W2NiIr9 [P4/mmm], (112) surface | ML-r2SCAN | specific surface energy 2.74 J m-2
orthorhombic UO8H7Mg3 [P2_12_12_1] | ML-r2SCAN | ΔH_f -2.02 eV per atom
monoclinic Ga16In7AsN24 (101) [Pm] | ML-r2SCAN | specific surface energy 1.44 J m-2
Al host with Ca solute at T = 450 K | ML-r2SCAN | free energy of grain boundary segregation -1.12 eV